Surrogate-model predictions for possibly hypothetical materials (not simulated directly).

ML-r2SCAN+rVV10 predicts that monoclinic Sn2O (space group P2_1/c) has a bulk modulus B0 of 33.0 GPa.
ML-r2SCAN on a learned potential's paths gives In migration by the vacancy mechanism in InSe3 (space group P-1) (path: the easiest) a migration barrier of 0.89 eV.